Approximate values from a learned model for real and hypothetical materials (not simulated directly).

Task: estimate the ML-r2SCAN result for a film of NbRh$_3$ on SiGe (110).
Answer: interface energy E$_{int}$ -0.4 J m-2

Q: What does ML-r2SCAN give for a film of LaCu$_2$ on AlN (10$\bar{1}$0)?
A: The interface energy E$_{int}$ is 1.3 J m-2.

Q: What does ML-r2SCAN give for a film of PtTe on 3C-SiC (110)?
A: The interface energy E$_{int}$ is 1.5 J m-2.

Task: estimate the ML-r2SCAN result for a film of NiZn on InGaAs$_2$ (110).
Answer: interface energy E$_{int}$ 0.9 J m-2

Task: estimate the ML-r2SCAN result for a film of Pt$_3$Zn on 4H-SiC (000$\bar{1}$).
Answer: interface energy E$_{int}$ 0.0 J m-2

Q: What does ML-r2SCAN give for a film of LaSn$_3$ on β-Ga$_2$O$_3$ (001)?
A: The interface energy E$_{int}$ is -0.9 J m-2.

Q: What does ML-r2SCAN give for a film of CoAl on H-terminated diamond (111)?
A: The interface energy E$_{int}$ is 1.1 J m-2.

Q: What does ML-r2SCAN give for a film of NbC on GaN (0001)?
A: The interface energy E$_{int}$ is -0.1 J m-2.

Q: What does ML-r2SCAN give for a film of WSi$_2$ on 3C-SiC (110)?
A: The interface energy E$_{int}$ is 2.8 J m-2.

Q: What does ML-r2SCAN give for a film of Ho on AlP (001)?
A: The interface energy E$_{int}$ is -1.9 J m-2.

Q: What does ML-r2SCAN give for a film of CaBi$_2$ on ZnS (001)?
A: The interface energy E$_{int}$ is -0.8 J m-2.

Task: estimate the ML-r2SCAN result for a film of Ti$_5$Si$_3$ on CdS (0001).
Answer: interface energy E$_{int}$ -0.4 J m-2